CaRu4Ag3O12 [Im-3] was studied in ML-DFT (r2SCAN), where its estimated energy band gap equals 0.0 eV.
Within ML-DFT (r2SCAN), Ce₂Nb₆GaMo₂Ru₂ [R3m] is found to have an unscreened plasma frequency of 2.8 eV.
Li₂BaSiS₄ [I4̄2m] was studied in ML-hybrid DFT (HSE06), where its estimated energy band gap equals 3.7 eV.
CuSc₅Se₈ [F4̄3m] was studied in ML-hybrid DFT (HSE06), where its electronic part of the relative permittivity (εel) equals 7.1.